compound; space group; case; functional; remark; (0/-) level relative to the valence band maximum [eV]
monoclinic TiGeTe6; C2/m, no. 12; N(Te) defect; ML-hybrid DFT (HSE06); further charges may be stable; 0.0